monoclinic lithium aluminum chloride LiAlCl₄ [P2₁/c] by ML-r2SCAN+rVV10 => formation enthalpy -1.94 eV atom⁻¹
cubic titanium manganese oxide Ti₂MnO [Fm-3m] by ML-r2SCAN meta-GGA => bulk modulus B 164 GPa
InN/MgO heterostructure grown on GaN(10−10) by ML-HSE06+SOC (remark: this method failed a lab check) => valence band discontinuity ΔEv (positive if higher in InN) 1.56 eV
orthorhombic Th₂BaN₃F [Pnma] by ML-HSE06 hybrid DFT => estimated energy band gap 2.34 eV
amorphous In32Sn29Zr23Zn16 oxide by ML-r2SCAN+rVV10 (remark: a learned potential made the glass) => mass density ρm 6.28 g/cm³
(010) orthorhombic niobium tungsten telluride NbWTe₄ surface [Pmn2₁] by ML-DFT-LDA => WF 4.96 eV
monoclinic ZnCu₂GeTe₃S [Cm], F replacing Te, in the growth regime where the defect forms most readily by ML-r2SCAN+rVV10 with HSE06 band edges (remark: further charges may be stable) => formation energy with the Fermi level at midgap 1.56 eV
tetragonal Ba-Ca-Au-Bi compound BaCaAuBi [I-4m2] by ML-r2SCAN and r2SCAN+rVV10 => high-frequency relative permittivity 21.0
tetragonal TcCs₂BrF₅ [I-42m] by ML-r2SCAN meta-GGA => hole effective mass 28.9 mₑ
Ag(001)/rock salt-type NbC(110) by ML-r2SCAN+rVV10 (remark: this method failed a lab check) => work of separation W_sep 2.40 J/m^2
Ti₄P₃/AlGaN₂(0001) interface by ML-r2SCAN with HSE06 band edges (remark: this method failed a lab check) => electron injection barrier 1.06 eV
film of MgWO₄(010) on ZnWO₄(010) by ML-r2SCAN+rVV10 with HSE06 band edges => valence band discontinuity ΔEv (positive if higher in MgWO₄) -0.07 eV